amorphous Ti46Ta41Al13 oxide by ML-r2SCAN with HSE06's shift (remark: a learned potential made the glass; this method failed a lab check) → estimated Tauc optical gap 4.26 eV
glassy Sr33S39Te28 by ML-r2SCAN with HSE06's shift (remark: a learned potential made the glass; this method failed a lab check) → estimated Tauc optical gap 1.67 eV